Q: What does ML-HSE06 + SOC give for the interface of Si1−xGex (x = 0.65625) with Si1−xGex (x = 0.25), (001) orientation, at the in-plane lattice constant of Si0.21875Ge0.78125 (remark: this method failed a lab check)?
A: The hole barrier from the first layer into the second layer is 0.21 eV.

Q: What does ML-DFT (r2SCAN) give for Cr3Ag11 in Cmmm?
A: The bulk modulus B_0 is 101 GPa.

Q: What does ML-DFT (r2SCAN) give for Ba4O7 in P-43m?
A: The modulus of rigidity is 26.8 GPa.

Q: What does ML-r²SCAN+rVV10 give for Rb2NaCdCuSe3 in C222?
A: The electron effective mass m* is 0.272 m₀.

Q: What does ML-DFT (r2SCAN) give for the TiPt8–CdS(0001) interface?
A: The interfacial energy per unit area (γ_int) is 0.84 J/m².

Task: estimate the ML-r²SCAN+rVV10 result for a-Zn0.73Ga0.14Al0.13O1.135 (remark: a learned potential made the glass).
Answer: mass per unit volume 5.09 g cm⁻³

Q: What does ML-r²SCAN+U give for WAs2O7 in P2_1 (at a temperature of 300 K)?
A: The κ_L (isotopically pure) is 1.92 W/m·K.

Task: estimate the ML-DFT (r2SCAN) result for Ba2Li2Si2W2O13 in P-42m.
Answer: m_h* 6.4 m₀

Task: estimate the ML-r²SCAN+rVV10, without spin-orbit coupling, averaged at 300 K, over all directions result for Ca3Fe2As3C5N37 in C2/m.
Answer: direction-averaged hole mass 11.5 m₀

Task: estimate the ML-r²SCAN+rVV10 result for single-layer GaTe/TiSe2.
Answer: unrelaxed W_sep 0.25 J/m²

Q: What does ML-HSE06 on a learned potential's paths give for Mg migration by the interstitial mechanism in MgGa4As4S in R3m (charge: 2, path: the easiest)?
A: The activation barrier for hopping is 0.78 eV.

Task: estimate the ML-r²SCAN+rVV10 with HSE06 band edges result for the fluorite-structured CaF2(111)/Au(001) interface.
Answer: electron barrier height 4.62 eV

Q: What does ML-r²SCAN+rVV10 give for Tl3Bi17Pd6Pt2Pb in I-4m2?
A: The plasma energy ħω_p is 3.24 eV.

Task: estimate the ML-DFT (r2SCAN) result for the Ca4Si5Ni5Ge4(010) surface in Imm2.
Answer: surface energy per unit area 1.09 J/m²

Q: What does ML-r²SCAN with hybrid band edges give for the single-layer WSe2/AlPO4 interface (remark: a learned potential made the glass; this method failed a lab check)?
A: The ΔE_c (barrier for electrons) is 1.97 eV.

Q: What does ML-DFT (r2SCAN) give for CeRhAl in Pnma?
A: The bulk modulus B_0 is 98 GPa.